Rough figures, taken from calculations and perturbed at random

monoclinic HfO2, Ca_Hf-N_O pair by approximate HSE06 => transition level above valence band (+2/+1) 1.63 eV
wurtzite AlN, nearest-neighbour pair of the C_N substitutional defect and a vacant N site by approximate HSE06 => complex binding energy, C_N(0) + v_N(+3) → C_N–v_N(+3) -0.04 eV